# Surrogate-model predictions for materials that may not exist (not calculations)

* amorphous SiO2/HfO2 with an oxide layer of 75% V and 25% Y: ML-r²SCAN (remark: a learned potential made the glass; this method failed a lab check; the HfO2 is largely crystalline) ΔVT -0.224 V
* stack with a mixed oxide of scandium (75%) and tantalum (25%) between amorphous SiO2 and amorphous HfO2: ML-r²SCAN (remark: a learned potential made the glass; this method failed a lab check; the HfO2 is largely crystalline) ΔVT -0.100 V
* stack with a mixed oxide of dysprosium (75%) and titanium (25%) between amorphous SiO2 and amorphous HfO2: ML-r²SCAN (remark: a learned potential made the glass; this method failed a lab check; the HfO2 is largely crystalline) ΔVT -0.279 V
* stack with a mixed oxide of scandium (75%) and technetium (25%) between amorphous SiO2 and amorphous HfO2: ML-r²SCAN (remark: a learned potential made the glass; this method failed a lab check; the HfO2 is largely crystalline) ΔVT -0.215 V
* stack with a mixed oxide of indium (75%) and gallium (25%) between amorphous SiO2 and amorphous HfO2: ML-r²SCAN (remark: a learned potential made the glass; this method failed a lab check; the HfO2 is largely crystalline) ΔVT -0.109 V
* amorphous SiO2/HfO2 with an oxide layer of 75% Cs and 25% Nb: ML-r²SCAN (remark: a learned potential made the glass; this method failed a lab check; the HfO2 is largely crystalline) ΔVT -1.732 V
* stack with a mixed oxide of boron (75%) and europium (25%) between amorphous SiO2 and amorphous HfO2: ML-r²SCAN (remark: a learned potential made the glass; this method failed a lab check; the HfO2 is largely crystalline) ΔVT -0.270 V
* stack with a mixed oxide of promethium (75%) and yttrium (25%) between amorphous SiO2 and amorphous HfO2: ML-r²SCAN (remark: a learned potential made the glass; this method failed a lab check; the HfO2 is largely crystalline) ΔVT -0.521 V
* stack with a mixed oxide of vanadium (75%) and lanthanum (25%) between amorphous SiO2 and amorphous HfO2: ML-r²SCAN (remark: a learned potential made the glass; this method failed a lab check; the HfO2 is largely crystalline) ΔVT -0.323 V
* stack with a mixed oxide of boron (75%) and molybdenum (25%) between amorphous SiO2 and amorphous HfO2: ML-r²SCAN (remark: a learned potential made the glass; this method failed a lab check; the HfO2 is largely crystalline) ΔVT -0.197 V
* amorphous SiO2/HfO2 gate stack with CeO_x dipole layer: ML-r²SCAN (remark: a learned potential made the glass; this method failed a lab check; the HfO2 is largely crystalline) ΔVT -0.486 V
* stack with a mixed oxide of ytterbium (75%) and rubidium (25%) between amorphous SiO2 and amorphous HfO2: ML-r²SCAN (remark: a learned potential made the glass; this method failed a lab check; the HfO2 is largely crystalline) ΔVT -0.760 V